# Output of a DFT surrogate for possibly hypothetical materials

| compound | symmetry | theory | largest effective transverse piezoelectric coefficient of a clamped film [C/m2] |
|---|---|---|---|
| Mg2ScInTe5 | Cmc21 | ML-r²SCAN+rVV10 and r²SCAN | 0.200 |